Approximate values from a learned model (not calculations):

- MnV3O9 (010) (C2221, #20), from the bulk band edges: ML-HSE06 electron affinity 6.50 eV
- Ca2SiS8O28 (P21/c), (001) surface, from the bulk band edges: ML-r2SCAN electron affinity 3.12 eV
- Sc(NH3)Cl3 (P-1), (101) surface, from the bulk band edges: ML-r2SCAN+rVV10 electron affinity 3.53 eV
- Hf3GeSe8 (10-1) (P2, #3), from the bulk band edges: ML-HSE06 electron affinity 4.85 eV
- Fe2AlV3O12 (P63/m), (0001) surface, from the bulk band edges: ML-r2SCAN+U electron affinity 5.51 eV
- Ca3BiBRu6O21 (20-1) (P21, #4), from the bulk band edges: ML-r2SCAN electron affinity 5.53 eV
- La3InSn2Te8 (100) (Pnma, #62), from the bulk band edges: ML-HSE06 electron affinity 4.10 eV
- Y3B5O12 (110) (Ia-3d, #230), from the bulk band edges: ML-r2SCAN electron affinity 1.65 eV
- In2CuO4 (010) (Pnma, #62), from the bulk band edges: ML-r2SCAN electron affinity 5.09 eV
- Al2S2Se (110) (Imm2, #44), from the bulk band edges: ML-HSE06 electron affinity 3.63 eV
- Ga3Ni6SbP2O18 (2-21) (P-1, #2), from the bulk band edges: ML-r2SCAN+U electron affinity 4.09 eV
- CeO2 (100) (P42/mnm, #136), from the bulk band edges: ML-r2SCAN+rVV10 electron affinity 5.15 eV
- BiPO4 (001) (Pbcn, #60), from the bulk band edges: ML-HSE06 electron affinity 3.16 eV
- Cs2FeO4 (001) (Pnma, #62), from the bulk band edges: ML-r2SCAN electron affinity 2.28 eV
- KF (Fm-3m), (110) surface, from the bulk band edges: ML-r2SCAN electron affinity -0.28 eV
- SrMg(AsO4)F (100) (C2/c, #15), from the bulk band edges: ML-r2SCAN electron affinity 2.49 eV
- Sc2PtAuSiSb (21-31) (R3m, #160), from the bulk band edges: ML-HSE06 electron affinity 3.17 eV
- Ra2YInS5 (100) (Cmc21, #36), from the bulk band edges: ML-HSE06 electron affinity 2.74 eV
- BSb (F-43m), (110) surface, from the bulk band edges: ML-r2SCAN electron affinity 3.64 eV
- polar orthorhombic ZrO2 (210), from the bulk band edges: ML-HSE06 electron affinity 1.99 eV
- Ga2Te3 (110) (I41md, #109), from the bulk band edges: ML-HSE06 electron affinity 3.62 eV
- GdSeS (001) (Pnma, #62), from the bulk band edges: ML-r2SCAN electron affinity 5.07 eV
- Ag2Ga2SeS3 (001) (C2, #5), from the bulk band edges: ML-r2SCAN electron affinity 4.48 eV
- ScNiO4 (110) (C2/c, #15), from the bulk band edges: ML-r2SCAN electron affinity 5.69 eV
- La4Ga6O15 (001) (Ima2, #46), from the bulk band edges: ML-HSE06 electron affinity 1.99 eV
- AgRuF6 (11-20) (R-3, #148), from the bulk band edges: ML-r2SCAN electron affinity 7.01 eV
- BaAl2Si2S8 (102) (P-1, #2), from the bulk band edges: ML-r2SCAN electron affinity 3.24 eV
- CdTiBr6 (Fm-3m), (111) surface, from the bulk band edges: ML-HSE06 electron affinity 5.24 eV
- Li2LaInSe4 (001) (I-42m, #121), from the bulk band edges: ML-HSE06 electron affinity 3.12 eV
- Ca2TeS (10-14) (R-3m, #166), from the bulk band edges: ML-HSE06 electron affinity 2.56 eV
- BiAlTeO6 (110) (Pna21, #33), from the bulk band edges: ML-HSE06 electron affinity 3.57 eV
- CaCl2 (10-11) (P-3m1, #164), from the bulk band edges: ML-HSE06 electron affinity 1.83 eV